# Estimates from a network trained on simulations for real and hypothetical materials (not simulated directly)

[ML-r2SCAN shifted to the HSE06 gap] YBiO4 (yttrium bismuth oxide) (P21/c): static index of refraction (electronic only) = 2.22
[ML-DFT (r2SCAN)] AsC2GaZr4 (P-6m2): stiffness matrix element C13 = 92 GPa